KYSrSe3 [Cmcm] by ML-r²SCAN+rVV10 shifted to the HSE06 gap -> photon energy at which the direct absorption coefficient reaches 1 μm⁻¹ 3.23 eV
Tl2Zn3Se4 [P-4m2] by ML-r²SCAN+rVV10 shifted to the HSE06 gap -> refractive index at 589 nm for light polarized along c 3.30
SrTiSi3O9 [P-6c2] by ML-r²SCAN -> Debye temperature from the mean phonon frequency 933 K
Zr2Co3Ga4 [Fmmm] by ML-r²SCAN -> rms band velocity at the Fermi level 2.85 ×10⁵ m/s
(0001)-oriented FeRhSeO6 surface [P-31c] by ML-r²SCAN+U -> position of filled surface states above the valence band edge 0.321 eV
MnRu3Au2 [P4/mmm] by ML-r²SCAN -> optical reflectivity R at 550 nm 67.8 %
HgSb2 [Pna21], (010) surface by ML-r²SCAN+rVV10 -> position of filled surface states above the valence band edge 0.136 eV
Bi2Si2O7 [P-1] by ML-r²SCAN -> estimated dE_g^dir/d ln V -0.92 eV